ML estimates for real and hypothetical materials (not calculations):

- a-Al₀.₅₂Hf₀.₁₉La₀.₁₆Nb₀.₁₃O₁.₇₂₅: ML-r2SCAN+rVV10 (remark: a learned potential made the glass) density 5.40 g/cm^3
- a-Zr₀.₇₁Nb₀.₁₈Bi₀.₁₁O₂.₀₃₅: ML-r2SCAN+rVV10 (remark: a learned potential made the glass) density 5.75 g/cm^3
- a-Al₀.₈₄Ti₀.₁₆O₁.₅₈: ML-r2SCAN+rVV10 (remark: a learned potential made the glass) density 3.33 g/cm^3
- amorphous Co₀.₅Ti₀.₂₆Fe₀.₁₇B₀.₀₇ alloy: ML-r2SCAN meta-GGA (remark: a learned potential made the glass) density 7.25 g/cm^3